formula  space group  case  method  remark  result
Mg2Ir5AlGe2  P-1, No. 2  -  ML-r²SCAN  -  interband ε2 (1.5 eV) 21
NbS2Cl2  C2/m, No. 12  temperature: 300 K  ML-r2SCAN+rVV10  -  median speed (heat carriers) 2.9 km/s
CoPd6Cu  Fm-3m, No. 225  -  ML-r²SCAN  -  transverse sound speed 2.2 km/s
Mn2GaSi  P31m, No. 157  -  ML-r²SCAN  -  mean sound speed 3.8 km/s
AgMg(110) coating on Nb2O5(111)  -  -  ML-r2SCAN+rVV10  -  spacing 1.4 Å
AlVZnCu4Au  P-4, No. 81  -  ML-r²SCAN  -  permittivity at 633 nm (ε2) 24
Cu2BAlSe4  C2/m, No. 12  temperature: 300 K  ML-r²SCAN  -  lattice thermal conductivity 3.5 W/(m K)
Bi9Cl2  P2_1/m, No. 11  -  ML-r2SCAN+rVV10  -  least unscreened plasma energy over polarisations 1.1 eV
BeMn3O7  P4/mnc, No. 128  -  ML-r2SCAN+U shifted to the HSE06 gap  -  birefringence at long wavelengths 0.15
a-LaYSiON (21.4 at.% La, 11.1 at.% Y, 8.6 at.% Si, 44.8 at.% O and 14.1 at.% N)  -  -  ML-r2SCAN with HSE06's shift  a learned potential made the glass; this method failed a lab check  refractive index at 633 nm 2.12
Y2SrCo  P4/mmm, No. 123  -  ML-r²SCAN  -  lowest plasma frequency 2.1 eV
Cu2CdGeSeS3  Cm  -  ML-HSE06  -  density 4.9 g/cm³